Machine-learning estimates, not calculations

A complex of a chlorine interstitial and an extra, interstitial chromium atom in zinc-blende GaAs [F-43m] was studied in estimated HSE06, where its E_B (neutral) equals 1.18 eV.